Neural-network predictions for real and hypothetical materials (not calculations):

Task: estimate the ML-r2SCAN+rVV10 on a learned potential's paths result for Ba migration by the vacancy mechanism in BaBi2O4 (C2/m) (charge: 2, path: the easiest).
Answer: migration barrier 0.85 eV

Q: What does ML-HSE06 with spin–orbit coupling give for the Ge/InP0.8125As0.1875 interface on a (001) InP substrate (remark: this method failed a lab check)?
A: The electron barrier from the first layer into the second is 0.11 eV.

Q: What does ML-r2SCAN with hybrid band edges give for a film of amorphous Al2Ge2O7 on SiGe (remark: a learned potential made the glass; this method failed a lab check)?
A: The electron barrier is 1.16 eV.

Q: What does ML-r2SCAN give for the Cr–Ni exchange defect in ScCr6Ni6 intermetallic (Amm2) (charge: 0)?
A: The energy to exchange two nearby atoms is 0.36 eV.

Task: estimate the ML-HSE06 with spin–orbit coupling result for In0.0625Al0.9375N/In0.125Al0.875N on AlN(10−10) (remark: this method failed a lab check).
Answer: electron barrier from the first layer into the second -0.38 eV

Q: What does ML-r2SCAN give for Hf11CoSi4 (P-1)?
A: The estimated band gap is 0.00 eV.

Q: What does ML-r2SCAN give for C2 O6 Rb2 Sr1 (R-3m)?
A: The hole mass is 2.94 m_e.

Q: What does ML-RPBE give for a (2 1 1) slab of platinum indium germanide (Pt5InGe) (P4/mmm)?
A: The adsorption energy of S by RPBE is -1.37 eV.

Task: estimate the ML model of a learned potential result for amorphous Al78Ta13Y9 oxynitride with 20% N.
Answer: density 4.18 g/cm³

Q: What does ML-r2SCAN+rVV10 give for the (001) surface of Cs2CdOF2 (I4/mmm)?
A: The ionization potential is 2.39 eV.

Q: What does ML-HSE06 with spin–orbit coupling give for the MgTe0.25S0.75/InP interface on a (001) InP substrate (remark: this method failed a lab check)?
A: The hole barrier from the first layer into the second is -0.73 eV.

Q: What does ML-r2SCAN+D3 give for amorphous As40Se19Ge13S28 (remark: a learned potential made the glass)?
A: The estimated gap without tail states is 1.74 eV.

Q: What does ML-r2SCAN+rVV10 give for the Pb(111)/Ca-terminated CaTiO3(010) interface (remark: this method failed a lab check)?
A: The work of separation is 0.52 J/m².

Q: What does ML-r2SCAN give for a-SiO2/(Ge,Dy)O_x/a-HfO2 (interlayer with Ge:Dy = 50:50 and 3.6×10¹⁴ cations cm⁻²) (remark: a learned potential made the glass; this method failed a lab check; the HfO2 is largely crystalline)?
A: The threshold shift is -0.198 V.

Q: What does ML-r2SCAN+rVV10 give for double-layer P2S3 (remark: this method failed a lab check)?
A: The work of separation is 0.231 J/m².

Task: estimate the ML-r2SCAN+rVV10 result for amorphous Zr0.77Lu0.23O0.75N0.75 (remark: a learned potential made the glass).
Answer: formation energy -2.66 eV/atom